Compound & Symmetry & Functional & Electron polaron mass [m_e] \\
\hline
YBi3S6 & P21/m & ML-r2SCAN+rVV10 and r2SCAN & 0.81 \\
NaSbF6 & No. 148 & ML-r²SCAN & 2.87 \\
SrAs2Se2O2 & No. 66 & ML-r2SCAN+rVV10 and r2SCAN & 0.51 \\
SrMg2Sn2S2O13 & No. 82 & ML-r²SCAN & 0.94 \\